Estimates for ideal, clean interfaces

ML-predicted r²SCAN+rVV10 predicts that P-4m2 InGaP2(001) [zincblende (100)] on Pmc21 AlInN2(100) [wurtzite (11-20)] has a work of separation W_sep of 1.96 J/m².